compound; space group; method; result
Fr₃Ba₂Na₆GeP₅; C2/c, monoclinic; ML-r2SCAN+rVV10; minimum lattice thermal conductivity 0.39 W/mK
Ba₂₁Sr₆LaZn₅Pd; P-31m, trigonal; ML-DFT (r2SCAN); interband contribution to ε2 at 0.5 eV 58